| formula | space group | functional | predicted band gap [eV] |
|---|---|---|---|
| CsKCdO₂ | #107 | ML-HSE06 hybrid DFT | 3.09 |
| YFeCoGa | #216 | ML-HSE06 hybrid DFT | 0.00 |